monoclinic Hf4CoGe14H15 [#14]
functional: ML-r2SCAN
sunlight absorbed by an opaque piece: 51.9 %

triclinic Cs3RbDy4Th4O16 [#2]
functional: ML-r2SCAN+rVV10 and r2SCAN
electron Frohlich coupling: 2.80

tetragonal ZnAl2CN4 [#121]
functional: ML-r2SCAN
largest longitudinal d: 2.0 pC/N

tetragonal InAsTe [#113]
functional: ML-GW (G0W0 from r2SCAN)
estimated band gap with spin-orbit coupling: 1.10 eV

ZrVGe [Cmcm]
functional: ML-r2SCAN
wavelength (dip in reflectance): 457 nm

triclinic C12H13NO5 [#2]
functional: ML-r2SCAN+SOC
valence spin splitting coefficient α: 0.0000 eV Å

Ti5Pd2Si2 [Cmce]
functional: ML-r2SCAN
reflectance (650 nm): 54.3 %

cubic DyTm2Ir6 [#216]
functional: ML-r2SCAN
interband ε2 (5 eV): 7.44

tetragonal YSc5Ag4 [#123]
functional: ML-r2SCAN
interband ε2 (1.5 eV): 11.5

rhombohedral Co3Ge2 [#166]
functional: ML-r2SCAN
reflectance (450 nm): 45.0 %

monoclinic KOsONCl5 [#11]
functional: ML-r2SCAN+rVV10
distance to the next conduction band of its spin: 0.01 eV

monoclinic BaMn3(P2O7)2 [#14]
functional: ML-r2SCAN+U and HSE06
total infrared intensity: 14204 km/mol

FePd2Cu [P4/mmm]
functional: ML-r2SCAN
log moment slope with log volume: 0.23

rhombohedral LaCoNiIr3 [#146]
functional: ML-r2SCAN
log moment slope with log volume: 1.34

monoclinic K7Zn4InSe8 [#6]
functional: ML-r2SCAN
Debye temperature of the mean phonon frequency: 227 K

CaMgSi2O6 [C2/c], V on Mg's site, in the growth that favours it most
functional: ML-r2SCAN with HSE06 band edges
remark: further charges may be stable
formation energy with Fermi level at valence band top (charge -1): 7.15 eV